Compound & Symmetry & Functional & Result \\
\hline
ordered Hf$_{0.25}$Ti$_{0.75}$N & P2$_{1}$/m, no. 11 & ML-r²SCAN & mean linear thermal expansion at 300 K 7.2 ppm/K \\
Cr$_{2}$GaC & P6$_{3}$/mmc, no. 194 & ML-r2SCAN, quasi-harmonic to first order & mean linear thermal expansion at 300 K by r2SCAN 9.5 10⁻⁶/K \\
ordered K$_{0.375}$Li$_{2.625}$AsSe$_{4}$ & Pm, no. 6 & ML-r²SCAN & mean linear thermal expansion at 300 K 25.5 ppm/K \\
La$_{21}$O$_{24}$N$_{5}$ & P312, no. 149 & ML-r2SCAN, quasi-harmonic to first order & mean linear thermal expansion at 300 K by r2SCAN 8.5 10⁻⁶/K \\
ZnSiP$_{2}$ & I-42d, no. 122 & ML-r²SCAN & mean linear thermal expansion at 300 K 5.3 ppm/K \\
Ca$_{3}$Bi$_{4}$ & Fdd2, no. 43 & ML-r2SCAN, quasi-harmonic to first order & mean linear thermal expansion at 300 K by r2SCAN 18.8 10⁻⁶/K \\
HfTiC & I4$_{1}$md, no. 109 & ML-r2SCAN, quasi-harmonic to first order & mean linear thermal expansion at 300 K by r2SCAN 4.8 10⁻⁶/K \\
ordered Cs$_{0.5}$Rb$_{0.5}$BiTe$_{2}$O$_{2}$ & P2$_{1}$2$_{1}$2$_{1}$, no. 19 & ML-r2SCAN+rVV10, quasi-harmonic to first order & mean linear thermal expansion at 300 K by r2SCAN 21.9 10⁻⁶/K \\